# Values estimated by a neural network (not first-principles results)

We ran ML-r2SCAN+rVV10 with HSE06 band edges on a nitrogen atom occupying a lithium lattice site (NLi) in Li5AgSb2 (No. 115) (remark: further charges may be stable) and found that its transition level above valence band (0/-1) is 0.42 eV. We ran ML-DFT (r2SCAN) on a single Nb ↔ Mg site swap in MgNbGe2 (No. 156) (charge: 0) and found that its energy to exchange two nearby atoms is 1.30 eV. We ran ML-DFT (r2SCAN) on Cr4Al3 (No. 139) and found that its bulk modulus is 112 GPa. We ran ML-r2SCAN+U on BaBi2O4 (No. 15) and found that its bulk modulus is 24.9 GPa.